Predictions of a model fitted to DFT for possibly hypothetical materials.

| Compound | Space group | Theory | Bulk modulus [GPa] |
|---|---|---|---|
| CaIn3Au | I4mm | ML-r²SCAN | 56 |
| NaGaSn7 intermetallic | R3m | ML-r2SCAN+rVV10 | 42.0 |
| Mn2VS4 | I4/mmm | ML-r2SCAN+rVV10 | 74 |
| NaAgAl2Te4 | I-4 | ML-r2SCAN+rVV10 | 38.3 |
| Zr2Nb4ZnMoAu | Pma2 | ML-r²SCAN | 161 |
| Sr2Ga(PO4)2·4H2O | P-1 | ML-r2SCAN+U | 60 |
| thulium yttrium sulfide Tm6YS8 | Fm-3m | ML-r²SCAN | 92 |
| protactinium zinc carbide Pa2ZnC2 | I4/mmm | ML-r²SCAN | 146 |
| Ti2MnPd intermetallic | P4/mmm | ML-r²SCAN | 142 |
| ordered Pd2Ga0.5In0.5 | P-42m | ML-r²SCAN | 153 |
| BiSbO2S | P21/c | ML-r2SCAN+D4 | 34.4 |
| Sr5Sb6Ir2Pd2 | P6222 | ML-r2SCAN+rVV10 | 67 |
| Y2Sc9Ge2B2 | P4/n | ML-r²SCAN | 74 |
| HfTa4Ag intermetallic | P4/mmm | ML-r²SCAN | 167 |
| KTlGeTe5 | I4/mcm | ML-r2SCAN+rVV10 | 23.9 |
| zirconium boride ZrB8 | P-3m1 | ML-r²SCAN | 232 |
| calcium orthotellurate (Ca3TeO6) | C2/m | ML-r²SCAN | 122 |
| Sc2InMoO8 | Cmmm | ML-r²SCAN | 180 |
| Lu6HfSn2Pd3O16 | C2221 | ML-r²SCAN | 156 |
| Ti13SiGeO30 | P-1 | ML-r²SCAN | 215 |
| Y4Co3Mg intermetallic | Pmm2 | ML-r²SCAN | 56 |
| AgCdMgS3 | C2221 | ML-r2SCAN+rVV10 | 57 |
| Ba2Ni9Ga intermetallic | Cmmm | ML-r²SCAN | 100 |
| yttrium cobalt sulfide Y7Co2S2 | Imm2 | ML-r2SCAN+rVV10 | 65 |